Estimates for ideal, clean interfaces

film of WC(10-10) on PtSi(011) by surrogate r2SCAN+rVV10 → work of separation 2.6 J/m²
film of VNi₃(001) on MgTe(11-20) by surrogate r2SCAN+rVV10 (remark: this method failed a lab check: work of separation) → work of separation 1.5 J/m²
Fm-3m PrH2(111) on R-3m Y2C(0001) by surrogate r2SCAN+rVV10 → work of separation 1.4 J/m²
film of LaNi₂(100) on Pt₃Ge₂(101) by surrogate r2SCAN+rVV10 → work of separation 3.1 J/m²
film of ZnAl₂Te₄(100) on Ba₂In₂O₅(100) by surrogate r2SCAN+rVV10 → work of separation 1.5 J/m²
Pm-3m KHgF3(100) on Fm-3m Ar(100) by surrogate r2SCAN+rVV10 → work of separation 0.2 J/m²
film of ScGe(001) on Ti₂AlC(0001) by surrogate r2SCAN+rVV10 → work of separation 3.2 J/m²
film of HfIr₃(100) on MoN(10-10) by surrogate r2SCAN+rVV10 → work of separation 5.1 J/m²
film of MgCl₂(0001) on MgF₂(101) by surrogate r2SCAN+rVV10 → work of separation 0.2 J/m²
film of SiC(110) [F-43m] on cubic C(111) by surrogate r2SCAN+rVV10 → work of separation 5.9 J/m²
Im-3m Ta(110) on I41md NbP(001) by surrogate r2SCAN+rVV10 → work of separation 4.9 J/m²
film of LaB₆(111) on TaN(10-11) [P-6m2] by surrogate r2SCAN+rVV10 → work of separation 2.8 J/m²